Within ML-r2SCAN+rVV10, Zr₃AlN(010) (Cmcm) deposited on HfSi₂(010) (Cmcm) (remark: this method failed a lab check) is found to have a work of interfacial separation of 4.58 J/m2.
2L-TaRhTe₄ was studied in ML-r2SCAN+rVV10 (remark: this method failed a lab check), where its interlayer separation energy equals 0.356 J/m2.
The N_Ga defect in Ga₇N₈Sc in #8 was studied in ML-HSE06 (remark: further charges may be stable), where its (1+/0) defect level above the top of the valence band equals 1.78 eV.
Within ML-r2SCAN+rVV10 with HSE06 band edges, the Ge₄As₂Te₇(0001) (R3̄m)/Cs₂SnCl₆(100) (Fm3̄m) interface is found to have a valence band discontinuity ΔEv (positive if higher in Ge₄As₂Te₇) of 2.44 eV.
Within ML-r2SCAN+U+rVV10, Cl₆GdV in #15 is found to have an E_f of -2.04 eV per atom.
AgAl₅La₆ in #65 was studied in ML-r2SCAN, where its G equals 25.8 GPa.
Sr2BeSbAs in I4122 (temperature: 300) was studied in ML-r2SCAN+rVV10, where its Tr(κL)/3 of the isotopically pure material at 300 K (BTE, r2SCAN functional) equals 2.91 W/m·K.
PrPdSb in P63/mmc was studied in ML-r2SCAN, where its E_f equals -1.21 eV per atom.
Within ML-r2SCAN+rVV10, amorphous Nb57Al23Sr20 oxide (remark: a learned potential made the glass) is found to have a mass per unit volume of 4.30 g/cm3.
Within ML-r2SCAN+rVV10, LiClO₄·3H₂O in #186 (remark: without LO-TO splitting) is found to have a highest Γ-point phonon frequency of 3775 cm^-1.
The (013) surface plane of Au₅Tc₃ in #71 was studied in ML-r2SCAN, where its surface energy γ equals 1.29 J/m2.
The N_S defect in SSe₇Zn₈ in #216 was studied in ML-HSE06 (remark: further charges may be stable), where its (0/1-) defect level above the top of the valence band equals 0.09 eV.
Within ML-DD-RSH-CAM with spin-orbit coupling, Hg₂SiTe₄ in #82 is found to have an estimated bandgap energy of 1.14 eV.
Within ML-r2SCAN, the neutral Va_Se defect in LaSc₂Se₄Y in #10 (under selenium-rich conditions) is found to have a formation energy of 4.24 eV.
Within ML-r2SCAN, CGaMoNb in #164 is found to have a plasma frequency of 4.50 eV.
The (001) surface plane of O₄RuW in #13 (from the bulk band edges) was studied in ML-r2SCAN+U, where its ionization energy equals 5.45 eV.
Within ML-r2SCAN+rVV10, Ni₂Se₄V in #12 is found to have a bulk modulus B0 of 81 GPa.
Within ML-r2SCAN, the (001) surface plane of BLiMg₂O₄ in #31 is found to have a surface energy γ of 1.15 J/m2.
Within ML-r2SCAN, the (100) surface of ScGa in P4/mmm is found to have an E_vac − EF of 4.01 eV.
The F_O defect in InO₃Pr perovskite was studied in ML-HSE06 (remark: further charges may be stable; 4f levels left out), where its (1+/0) defect level above the top of the valence band equals 4.25 eV.
W₅Si₃ on top of GaSb(001) was studied in ML-r2SCAN with HSE06 band edges (remark: this method failed a lab check), where its Ec − EF at the interface equals 0.40 eV.
Within ML-r2SCAN, Ag₂BaMg in #225 is found to have an intrinsic resistivity at 300 K of 33.2 micro-ohm cm.
Within ML-r2SCAN+rVV10, monolayer GeS on TaS2 is found to have a work of separation without relaxation of 0.37 J/m2.
Within ML-r2SCAN+rVV10, NbPd₃(001) (I4/mmm) deposited on Ga₂O₃(100) (C2/m) (remark: this method failed a lab check) is found to have a work of interfacial separation of 1.97 J/m2.